Machine-learning estimates, not calculations

[ML-DFT-HSE06] bixbyite diindium trioxide (space group Ia-3, No. 206), defect pair of interstitial manganese and bromine at the oxygen position (Mn_i–Br_O) (remark: shallow levels aren't counted): (+5/+4) charge transition level above the VBM = 0.34 eV
[estimated DFT-HSE06] tungsten(IV) sulfide (WS2) (space group P6_3/mmc, No. 194), interstitial arsenic diffusion, bulk 2H, singly negative: migration barrier = 0.84 eV
[estimated DFT-HSE06] 4H-carborundum, defect pair of interstitial cobalt and phosphorus at the silicon position (Co_i–P_Si): binding energy of the complex for P_Si⁺¹ + Co_i⁺² → (P_Si–Co_i)⁺³ (energy released on pairing) = -1.14 eV
[ML-predicted DFT-HSE06] zinc-blende indium monophosphide, defect pair of interstitial lithium and titanium at the indium position (Li_i–Ti_In): binding energy of the complex for Ti_In⁰ + Li_i⁺¹ → (Ti_In–Li_i)⁺¹ (energy released on pairing) = 0.04 eV